At the ML-r2SCAN+rVV10 level, monoclinic Dy2Ba2B2Te2Se7 (P2_1/m, monoclinic) (remark: without LO-TO splitting) shows a highest Γ-point phonon frequency of 833 1/cm.
According to ML-r2SCAN, orthorhombic MgZrAs (Pnma, orthorhombic) (remark: without LO-TO splitting) has a highest Γ-point phonon frequency of 310 1/cm.
According to ML-r2SCAN, trigonal Tl4Y3As2O6 (P3m1, trigonal) (remark: without LO-TO splitting) has a highest Γ-point phonon frequency of 579 1/cm.
According to ML-r2SCAN, cubic Sn3Mg8Si (Pm-3m, cubic) (remark: without LO-TO splitting) has a highest Γ-point phonon frequency of 284 1/cm.
At the ML-r2SCAN level, tetragonal Bi10V9Hf6 (I4/mcm, tetragonal) (remark: without LO-TO splitting) shows a highest Γ-point phonon frequency of 264 1/cm.
According to ML-r2SCAN, monoclinic HfNCl (P2_1/c, monoclinic) (remark: without LO-TO splitting) has a highest Γ-point phonon frequency of 757 1/cm.
According to ML-r2SCAN+rVV10, orthorhombic Fe2RbTe3 (Cmcm, orthorhombic) (remark: without LO-TO splitting) has a highest Γ-point phonon frequency of 260 1/cm.
At the ML-r2SCAN level, ZnLu2TiN4 (Pc) (remark: without LO-TO splitting) shows a highest Γ-point phonon frequency of 736 1/cm.
At the ML-r2SCAN level, monoclinic MgTeO4 (P2_1/c, monoclinic) (remark: without LO-TO splitting) shows a highest Γ-point phonon frequency of 802 1/cm.
At the ML-r2SCAN level, orthorhombic TiNd2O5 (Pnma, orthorhombic) (remark: without LO-TO splitting) shows a highest Γ-point phonon frequency of 848 1/cm.
At the ML-r2SCAN+rVV10 level, monoclinic Y3LaSe6 (P2_1/m, monoclinic) (remark: without LO-TO splitting) shows a highest Γ-point phonon frequency of 235 1/cm.
According to ML-r2SCAN+rVV10, monoclinic ZnCdSb2 (P2_1/c, monoclinic) (remark: without LO-TO splitting) has a highest Γ-point phonon frequency of 192 1/cm.
According to ML-r2SCAN, hexagonal ScNiAc3S7 (P6_3, hexagonal) (remark: without LO-TO splitting) has a highest Γ-point phonon frequency of 361 1/cm.
According to ML-r2SCAN, Ti4GeC3 (P63/mmc) (remark: without LO-TO splitting) has a highest Γ-point phonon frequency of 690 1/cm.
According to ML-r2SCAN, BaZnV2O7 (P-1) (remark: without LO-TO splitting) has a highest Γ-point phonon frequency of 959 1/cm.
According to ML-PBEsol+U, triclinic CuTiO5Se (P-1, triclinic) (remark: without LO-TO splitting) has a highest Γ-point phonon frequency of 860 1/cm.